Approximate values: calculated results with some random noise added.

The entry for interstitial sodium paired with tin on the silicon site in low quartz (SiO₂) records the approximate HSE06 binding energy of the complex (neutral defects, energy cost of separating the pair) as 2.89 eV.
What does approximate HSE06 give for the binding energy of the complex (B_Ga (q = 0) + C_N (q = +3) → (B_Ga–C_N) (q = +3), energy cost of separating the pair) of carbon on the nitrogen site paired with boron on the gallium site in α-GaN (remark: B_Ga–C_N(+3) has rearranged away from the named sites; the host may rearrange around C_N(+3))? 2.4 eV.
The approximate HSE06 prediction for the trap level Et − Ev (2+/3+) of N on O's site next to Sc on Hf's site in HfO2 (Pca21) is about 1.5 eV.
The entry for the RbMnF₃(100) [Pm-3m]/IrP₃(100) [Im-3] interface records the approximate r2SCAN+rVV10 with HSE06 band edges CBO (RbMnF₃ relative to IrP₃) as 2.3 eV.
Our approximate r2SCAN+rVV10 with HSE06 band edges estimate of the CBO (GeH relative to SiH) for GeH/SiH bilayer is -0.73 eV.
